Machine-learning estimates, not calculations

{"compound": "Ca(111) on TiSi(001) (FeB structure)", "method": "estimated r2SCAN+rVV10", "remark": "this method has passed no lab check, and failed one on pairs that react", "work of separation [J/m²]": 1.78}
{"compound": "face-centered cubic Pt(100)/cubic Na2S(111) stack", "method": "estimated r2SCAN+rVV10", "remark": "this method failed a lab check: work of separation", "work of separation [J/m²]": 0.89}
{"compound": "Fm-3m Pb(100) on Fm-3m BaS(100)", "method": "estimated r2SCAN+rVV10", "remark": "this method failed a lab check: work of separation", "work of separation [J/m²]": 0.44}
{"compound": "full-Heusler Co2FeGa(100)/delafossite PtCoO2(0001) stack", "method": "estimated r2SCAN+rVV10", "work of separation [J/m²]": 5.83}
{"compound": "TiSi2(111) [Fddd]/orthorhombic SrCaSi(100) stack", "method": "estimated r2SCAN+rVV10", "remark": "this method failed a lab check: work of separation", "work of separation [J/m²]": 1.44}
{"compound": "trigonal SiTe2(0001)/orthorhombic SrZnO2(001) stack", "method": "estimated r2SCAN+rVV10", "remark": "this method failed a lab check: work of separation", "work of separation [J/m²]": 0.56}
{"compound": "Mo-terminated MoB2(0001) covered by Au(001)", "method": "estimated r2SCAN+rVV10", "remark": "this method has passed no lab check, and failed one on pairs that react", "work of separation [J/m²]": 3.85}
{"compound": "monoclinic CoGe(100)/rhombohedral RbHoS2(10-14) stack", "method": "estimated r2SCAN+rVV10", "remark": "this method failed a lab check: work of separation", "work of separation [J/m²]": 0.88}
{"compound": "tetragonal LaOF(101)/cubic Rb2PtCl6(110) stack", "method": "estimated r2SCAN+rVV10", "work of separation [J/m²]": 0.25}
{"compound": "C2/c V2Se9(110) on Cmc21 HfGeTe4(010)", "method": "estimated r2SCAN+rVV10", "work of separation [J/m²]": 0.17}
{"compound": "cubic TiW(100) [bcc (100)]/rhombohedral CuInO2(01-12) stack", "method": "estimated r2SCAN+rVV10", "remark": "this method failed a lab check: work of separation", "work of separation [J/m²]": 2.86}
{"compound": "CsCl-type TiRe(100)/NaCl-type GdSb(100) stack", "method": "estimated r2SCAN+rVV10", "work of separation [J/m²]": 3.33}
{"compound": "cubic Laves phase PrMg2(111)/trigonal ZrS2(0001) stack", "method": "estimated r2SCAN+rVV10", "remark": "this method failed a lab check: work of separation", "work of separation [J/m²]": 1.92}
{"compound": "Fm-3m Yb(111) on P-3m1 MgBe2N2(0001)", "method": "estimated r2SCAN+rVV10", "remark": "this method failed a lab check: work of separation", "work of separation [J/m²]": 0.64}
{"compound": "orthorhombic PtGe2(101)/cubic YH2(111) stack", "method": "estimated r2SCAN+rVV10", "work of separation [J/m²]": 2.06}
{"compound": "tetragonal Nb5Se4(110)/3C-Ag(100) stack", "method": "estimated r2SCAN+rVV10", "work of separation [J/m²]": 1.19}
{"compound": "trigonal HfS2(0001)/orthorhombic RuGa2(001) stack", "method": "estimated r2SCAN+rVV10", "work of separation [J/m²]": 0.76}
{"compound": "cubic SiGe(110)/tetragonal CuAlSe2(103) stack", "method": "estimated r2SCAN+rVV10", "work of separation [J/m²]": 1.43}
{"compound": "P213 RhSi(100) on P213 OsSi(100)", "method": "estimated r2SCAN+rVV10", "remark": "this method failed a lab check: work of separation", "work of separation [J/m²]": 4.11}
{"compound": "full-Heusler Co2MnAl(110)/rhombohedral PdCoO2(01-12) stack", "method": "estimated r2SCAN+rVV10", "work of separation [J/m²]": 2.98}
{"compound": "Pm-3m NdZn(110) on C2/m As2Te3(201)", "method": "estimated r2SCAN+rVV10", "remark": "this method failed a lab check: work of separation", "work of separation [J/m²]": 1.78}
{"compound": "Fd-3m LuRh2(111) on Pm-3m VRh3(100)", "method": "estimated r2SCAN+rVV10", "work of separation [J/m²]": 4.9}
{"compound": "tetragonal NbP(101)/tetragonal RbN3(001) stack", "method": "estimated r2SCAN+rVV10", "remark": "this method failed a lab check: work of separation", "work of separation [J/m²]": 0.7}
{"compound": "Ga-terminated Ti2GaC(0001) covered by Pd(001)", "method": "estimated r2SCAN+rVV10", "remark": "this method has passed no lab check, and failed one on pairs that react", "work of separation [J/m²]": 4.58}